Formula & Symmetry & Theory & Result \\
\hline
Pd₂CoAl & P4/mmm & ML-r2SCAN & reflectivity (633 nm) 60.8 % \\
Sr2SiSe4 & P21/m & ML-r2SCAN+rVV10 & E_coh 4.42 eV/atom \\